Within ML-r2SCAN+rVV10 with HSE06 band edges, I-4m2 KGa3(112) on F-43m ZnS(110) is found to have a valence offset (film less substrate) of 2.08 eV.
Within ML-HSE06, a-GaSiSeS (atomic ratio Ga:Si:Se:S = 19:21:9:51) (remark: a learned potential made the glass) is found to have an estimated gap without tail states of 3.03 eV.
Within ML-r2SCAN, a (101̄0) slab of CaMg₃Pd₈ (P3m1, #156) is found to have a surface energy of 1.28 J/m².
Within ML-RPBE, a (303̄1) slab of MgNbB₄ (P6/mmm, #191) is found to have an adsorption energy of CH3 by RPBE of 0.04 eV.